* orthorhombic Li2CdSiO4 (Pnma): ML-r2SCAN and HSE06 static permittivity 6.9
* tetragonal MgZn2MoN4 (I-42m): ML-r2SCAN static permittivity 12.4
* orthorhombic Ag2ZnSiSe4 (Pmn2_1): ML-r2SCAN static permittivity 9.7
* orthorhombic AgGeF3 (Cmc2_1): ML-r2SCAN static permittivity 10.3